These calculated values have been blurred a little, so none is exact

ferroelectric orthorhombic HfO2, 1NN complex of C occupying one O site with the Mg_Hf substitutional defect; approximate HSE06 (remark: C_O–Mg_Hf(-2) has rearranged away from the named sites; the host may rearrange around C_O–Mg_Hf(-2)); ε(-1/-2) − E_V 3.59 eV